Machine-learning estimates, not calculations

| compound | case | theory | remark | result |
|---|---|---|---|---|
| 2H-MoS2 | Sn on the Mo sublattice in the first coordination shell of the As_Mo substitutional defect | estimated HSE06 | - | binding energy (positive if they attract) (As_Mo(-1) + Sn_Mo(-2) → As_Mo–Sn_Mo(-3)) -0.62 eV |
| bixbyite In2O3 | Al on the In sublattice and an interstitial Cr atom side by side | ML-predicted HSE06 | shallow levels aren't counted | ε(+3/+2) referenced to the valence band edge 1.42 eV |